- BeO(11-20) [P63mc]/ZrMo2O8(20-1) [C2/c] interface: ML-r²SCAN+rVV10 (remark: this method failed a lab check) work per unit area to separate the interface into two free surfaces 0.90 J m-2
- BeO(10-10) [P63mc]/AgScSe2(10-10) [P-3m1] interface: ML-r²SCAN+rVV10 (remark: this method failed a lab check) work per unit area to separate the interface into two free surfaces 0.58 J m-2
- Pnma Na2S5(011) on F-43m AlSb(110): ML-r²SCAN+rVV10 (remark: this method failed a lab check) work per unit area to separate the interface into two free surfaces 0.53 J m-2
- TiC(100) [Fm-3m]/SrHfO3(101) [Pnma] interface: ML-r²SCAN+rVV10 (remark: this method failed a lab check) work per unit area to separate the interface into two free surfaces 2.05 J m-2
- YF3(010) [Pnma]/InSe(0001) [P63/mmc] interface: ML-r²SCAN+rVV10 (remark: this method failed a lab check) work per unit area to separate the interface into two free surfaces 0.25 J m-2
- AlInAs2(100) [P-4m2] [zincblende (110)]/DyCl3(001) [Cmcm] interface: ML-r²SCAN+rVV10 (remark: this method failed a lab check) work per unit area to separate the interface into two free surfaces 0.21 J m-2
- SrNb2O6(010) [P21/c]/ZrMo2O8(001) [C2/c] interface: ML-r²SCAN+rVV10 (remark: this method failed a lab check) work per unit area to separate the interface into two free surfaces 1.30 J m-2
- NaInS2(10-14) [R-3m]/CuAlS2(101) [I-42d] interface, lattice match 3: ML-r²SCAN+rVV10 (remark: this method failed a lab check) work per unit area to separate the interface into two free surfaces 0.55 J m-2
- Mg(0001) [P63/mmc]/V3Sb(110) [Pm-3n] interface: ML-r²SCAN+rVV10 (remark: this method failed a lab check) work per unit area to separate the interface into two free surfaces 2.78 J m-2
- Pbam PbZrO3(001) on Pbcn BiVO4(010): ML-r²SCAN+rVV10 (remark: this method failed a lab check) work per unit area to separate the interface into two free surfaces 1.08 J m-2
- PbTe(100) [Fm-3m]/ZnSnP2(110) [I-42d] interface: ML-r²SCAN+rVV10 (remark: this method failed a lab check) work per unit area to separate the interface into two free surfaces 0.54 J m-2
- GeS(100) [Pnma]/Bi2O2Te(101) [I4/mmm] interface: ML-r²SCAN+rVV10 (remark: this method failed a lab check) work per unit area to separate the interface into two free surfaces 0.41 J m-2
- YP(100) [Fm-3m]/MnAl(001) [P4/mmm] interface: ML-r²SCAN+rVV10 (remark: this method failed a lab check) work per unit area to separate the interface into two free surfaces 1.96 J m-2
- BaNbO3(100) [Pm-3m]/SrIn2P2(0001) [P63/mmc] interface: ML-r²SCAN+rVV10 (remark: this method failed a lab check) work per unit area to separate the interface into two free surfaces 1.41 J m-2
- BaMg2As2(10-11) [P-3m1]/RuO2(110) [P42/mnm] interface: ML-r²SCAN+rVV10 (remark: this method failed a lab check) work per unit area to separate the interface into two free surfaces 1.47 J m-2
- P4mm PbTiO3(100) on R-3m KPrO2(10-14), fit 2: ML-r²SCAN+rVV10 (remark: this method failed a lab check) work per unit area to separate the interface into two free surfaces 2.06 J m-2